Properties predicted by machine learning for real and hypothetical materials (not calculations).

We ran ML-r2SCAN+rVV10 on a-Ge0.51Al0.23Sr0.14La0.12OxNy (N/(N+O) = 0.42) (remark: a learned potential made the glass) and found that its formation energy is -1.8 eV/atom. When CdAcBr4 (space group C2/m, no. 12) is calculated with ML-r2SCAN+rVV10, the energy of formation is -1.7 eV per atom. We ran ML-r2SCAN+rVV10 on an Au (111)/TeO2 (100) stack (remark: this method failed a lab check) and found that its work of separation is 0.4 J/m². When amorphous Si46Sr37Al17 oxynitride with 36% N is calculated with ML-r²SCAN (remark: a learned potential made the glass), the formation energy is -2.4 eV/atom. We ran ML-HSE06 on Fr2Be3S4 (space group Ibam) and found that its predicted band gap is 4.2 eV. We ran ML-r2SCAN+rVV10 on a Sn (100)/TiN (110) stack (remark: this method failed a lab check) and found that its work of separation is 1.9 J/m². When TmZnTeS (space group Imma, no. 74) is calculated with ML-HSE06 (remark: 4f levels left out), the predicted band gap is 0.0 eV. When Sc3Pd2 (space group P4/mmm, no. 123) is calculated with ML-r²SCAN, the energy of formation is -0.7 eV per atom.